Surrogate-model predictions

estimated HSE06 run on wurtzite ZnO, F replacing an O atom paired with substitutional Mn on the Zn sublattice finished: binding energy (attraction positive) for F_O(+1) + Mn_Zn(+1) → F_O–Mn_Zn(+2) = -0.53 eV
surrogate HSE06 run on silicon, N on Si's site next to interstitial Na finished: fixed-charge binding energy (q = +1) = 0.31 eV
ML-predicted HSE06 run on wurtzite AlN, Ge_Al-Mn_Al complex finished: binding energy (positive if they attract) (Ge_Al(+1) + Mn_Al(+2) → Ge_Al–Mn_Al(+3)) = -1.1 eV
ML-HSE06 run on h-BN (space group P63/mmc), single N interstitial next to the Sc_B substitutional defect finished: reaction energy gain for Sc_B(0) + N_i(+1) → Sc_B–N_i(+1) = 1.17 eV